compound & space group & case & theory & remark & result \\
\hline
ErS/AlGaN$_2$ (10-10) metal-semiconductor junction & - & - & ML-r²SCAN with HSE06 band edges & this method failed a lab check; 4f levels left out & φ$_{Bn}$ 1.57 eV \\
ZnAl$_3$ & R-3m & - & ML-r²SCAN & - & shear modulus 37.2 GPa \\
melt-quenched amorphous Te$_{13.1}$Al$_{11.6}$Si$_{10.6}$O$_{64.7}$ & - & - & ML-r²SCAN+rVV10 & a learned potential made the glass & elastic modulus 61 GPa \\
Hf2SiN4 & C2/m & Si vacancy & ML-r²SCAN+rVV10 with HSE06 band edges & further charges may be stable & E(0/-) - E$_{VBM}$ 1.22 eV \\
amorphous As34Ba36S16Se14 & - & - & ML-r²SCAN+rVV10 & a learned potential made the glass & formation energy per atom -1.24 eV per atom \\
SrTe (strontium monotelluride) & Fm-3m & Li on the Sr site & ML-HSE06 & further charges may be stable & E(0/-) - E$_{VBM}$ 0.20 eV \\
LiNiPdF6 & P42nm & - & ML-r²SCAN+U and HSE06 & - & ε$_{inf}$ 2.93 \\
K$_3$InI$_4$ & I4/mmm & - & ML-r²SCAN+rVV10 & - & predicted bandgap energy 2.45 eV \\